# Approximate values from a learned model for materials that may not exist (not calculations)

* Au1 Pt2 Zn2 [No. 127]: ML-DFT-r2SCAN ε_2 at 633 nm 15.2
* Zr3Ru4Al [Pmmm]: ML-DFT-r2SCAN ε_2 at 633 nm 21.5
* Y6Zn5Al [Immm]: ML-DFT-r2SCAN ε_2 at 633 nm 20.8
* Bi8 Cr1 Ga15 P8 [No. 5]: ML-r²SCAN+rVV10 ε_2 at 633 nm 10.3
* Mo2 W1 Y1 [No. 51]: ML-DFT-r2SCAN ε_2 at 633 nm 27.1
* Ce1 Mn1 Ru1 [No. 74]: ML-DFT-r2SCAN ε_2 at 633 nm 27.9
* Be8 La1 Y3 [No. 156]: ML-DFT-r2SCAN ε_2 at 633 nm 17.3
* Ba3 Co4 Mg4 [No. 217]: ML-DFT-r2SCAN ε_2 at 633 nm 17.1
* Al4 Ba2 Pd1 Zn3 [No. 115]: ML-DFT-r2SCAN ε_2 at 633 nm 16.7
* Au2 Fe1 V1 [No. 47]: ML-DFT-r2SCAN ε_2 at 633 nm 25.0
* Cu3 O3 Si1 [No. 17]: ML-DFT-r2SCAN ε_2 at 633 nm 4.1
* Mg1 Sc2 Sn2 [No. 127]: ML-DFT-r2SCAN ε_2 at 633 nm 19.8
* Ho1 Sn1 W1 [No. 189]: ML-DFT-r2SCAN ε_2 at 633 nm 18.7
* Au1 Cu3 Pd4 [No. 51]: ML-DFT-r2SCAN ε_2 at 633 nm 18.0
* B1 La2 [No. 2]: ML-r²SCAN+rVV10 ε_2 at 633 nm 20.0
* As4 La2 Rh3 Zr1 [No. 115]: ML-DFT-r2SCAN ε_2 at 633 nm 15.6
* NbVMo2 [Pmma]: ML-DFT-r2SCAN ε_2 at 633 nm 26.2
* Fe15 Mg3 Pt40 Y1 Zr6 [No. 193]: ML-DFT-r2SCAN ε_2 at 633 nm 28.5
* Al1 Cu1 La6 [No. 139]: ML-DFT-r2SCAN ε_2 at 633 nm 24.0
* ZrRuPd2Ni [Cmc21]: ML-DFT-r2SCAN ε_2 at 633 nm 29.4
* As3 La1 Sr2 Te3 Y8 [No. 160]: ML-r²SCAN+rVV10 ε_2 at 633 nm 7.7
* CaNi2Ge2 [I4/mmm]: ML-DFT-r2SCAN ε_2 at 633 nm 7.8
* Ga3 Mg3 Sc2 [No. 47]: ML-DFT-r2SCAN ε_2 at 633 nm 24.6
* Cu4 Ga3 Sc1 Y2 [No. 115]: ML-DFT-r2SCAN ε_2 at 633 nm 12.2
* B1 In3 Ni4 P4 Pd12 [No. 139]: ML-DFT-r2SCAN ε_2 at 633 nm 20.8
* Al8 Ca1 Pt5 Sr3 [No. 44]: ML-DFT-r2SCAN ε_2 at 633 nm 13.3
* MgRh3Sn2 [Cmmm]: ML-DFT-r2SCAN ε_2 at 633 nm 15.8
* Sc4 Y1 Zn5 [No. 123]: ML-DFT-r2SCAN ε_2 at 633 nm 17.6
* F6 Hg2 Nb1 [No. 162]: ML-r²SCAN+rVV10 ε_2 at 633 nm 0.1
* Ag1 Ir1 Pd1 Zn1 [No. 47]: ML-DFT-r2SCAN ε_2 at 633 nm 19.9
* Ag1 P2 Pd1 Sr2 [No. 187]: ML-DFT-r2SCAN ε_2 at 633 nm 5.8
* Sr2Cu4InAs3 [P-4m2]: ML-DFT-r2SCAN ε_2 at 633 nm 9.6